Estimates, from a fitted model

Columns: ML-estimated energy gap [eV]; ML-estimated highest phonon frequency [cm^-1]
Ir₃GaS₆ 1.53 440
MgSe0.2S3.8Rh2 1.39 380
Sr₂.₆₃La₀.₇₃Ge₀.₂₇Sb₂.₃₇Se₈ (space group Pnma, No. 62) 1.12 250
HgH₆N₂I₂ 2.70 2500
ZnCr2Te4 0.61 250
InCuSe₁.₃₃S₀.₆₇ 1.10 300
Al₀.₉Cu₁.₄₃Se₁.₅₇ 2.31 380
BiOBr₀.₈₆I₀.₁₄ 2.19 490
AgCu₂Ta₀.₅Nb₀.₅Se₄ 2.02 300
RbPrCdSe3 2.44 200
Hg2AlAgSe4 0.97 360
BaSrGeO₄ 5.19 790
ScCsTe₂ 1.78 230
Ga₁.₃₈K₀.₆₂Se₂.₅ 2.51 290
Tm₂Ba₂O₅ 4.84 630
In₀.₉Tl₁.₁Se₂.₆₅ 1.40 230